Estimates, from a fitted model

# ML-estimated Debye θ [K]
Ba2TmCu4As8: 251
Ba3 Bi2 O12 Si3: 320
Al1 Rh2 Zr1: 346
Co3 Fe2 Nb2 Si5: 543
Ag2 Gd1 Sn1: 198
Ce3GeNi2: 207
Mg1 Se7 W3: 238
Pd18 Pt15 Sc1 Tb9: 270
As2 Ge2 La1: 290
H3 O6 P1 Zn2: 393
Ir2 S7 Tm2 [Fd-3m]: 285
O6 Pd1 Pt2 Ti1: 372
RbY(WO4)2: 315
Ag6 Pd7 Ta4: 277
YNi3.64Co0.36B: 444
B3 Cr4 Pt1: 601
Al1.1822B3.0398N: 1035
As1 Mn1 S1 Y1: 280
Br3 Sn1: 113
YFeSb: 278
Sb0.9As0.1: 204
Bi1 O1 Pr1 S1 Te1: 196
Ag1 Au1 Cl5 K1: 139
Bi5 La1 Rh1: 147
S3 Ta2: 306
N9RhSi6: 847
Cd1 S2 Sn1: 211
SmSrAsO: 291
Cr2P0.64Sb0.36: 396
Cd2 Co1 Ga1 Se4: 210
Co3 Ga2 Hf1: 387
Ag1 Nb5 Ti1 Zn2: 328